Neural-network predictions for known or invented materials (not first-principles results):

When the (111) surface plane of CaLaZn(PO₄)F₄ [C2] (from the bulk band edges) is calculated with ML-r2SCAN, the ionization potential is 7.06 eV.
When Fr₃NaAl₃FeH₁₅ [P-1] is calculated with ML-r2SCAN, the enthalpy of formation is -0.25 eV/atom.
When a Br substitutional on Se in SiSe₂ [P2₁/c] is calculated with ML-DD-RSH-CAM (remark: further charges may be stable), the trap level Et − Ev (+/0) is 2.40 eV.
When a CaAl₂/SiGe(001) stack is calculated with ML-r2SCAN, the interfacial energy is 0.37 J/m2.
When BaTa₄FeZnAs₂ [P4/mmm] is calculated with ML-r2SCAN, the incompressibility is 93 GPa.
We ran ML-r2SCAN on AgVMoTeO₈ [P2₁/c] and found that its high-frequency relative permittivity is 4.80.
When a Sb substitutional on Sn in CsSn₂(PO₄)₃ [R-3] (under the most favorable growth conditions for the defect) is calculated with ML-r2SCAN with HSE06 band edges (remark: further charges may be stable), the formation energy (EF = Eg/2) is -0.29 eV.
We ran ML-r2SCAN+rVV10 on a-Zn₀.₆₈Sn₀.₂₄Ga₀.₀₈O₁.₂₈ (remark: a learned potential made the glass) and found that its E_form is -1.66 eV/atom.
We ran ML-r2SCAN+U on FePdPtScO₆ [Cccm] (calculated at 300 K) and found that its isotopically pure κph is 14.0 W/mK.
We ran ML-r2SCAN on Gd2Ir3Ge5 [Ibam] and found that its ωp is 2.33 eV.
We ran ML-r2SCAN on AlSc₂N [C222₁] and found that its shear modulus is 73 GPa.
We ran ML-r2SCAN and r2SCAN+rVV10 on In4Bi12Se21S3 [R3] and found that its high-frequency relative permittivity is 12.9.
When amorphous S86Al14 oxynitride with 35% N is calculated with ML-r2SCAN+rVV10 (remark: a learned potential made the glass), the Young's modulus is 65 GPa.
We ran ML-HSE06 on AcCo₈In₇O₁₆ [C2/m] and found that its predicted E_gap is 0.58 eV.
We ran ML-r2SCAN on Ta₃Al₁₃Fe₆Co₆ [Cmce] and found that its incompressibility is 160 GPa.
We ran ML-r2SCAN with hybrid band edges on a-Hf₀.₈Sc₀.₂O₁.₃₈N₀.₃₅ in contact with single-layer WS₂ (remark: a learned potential made the glass; this method failed a lab check) and found that its conduction band discontinuity ΔEc (positive if higher in Hf₀.₈Sc₀.₂O₁.₃₈N₀.₃₅) is 1.79 eV.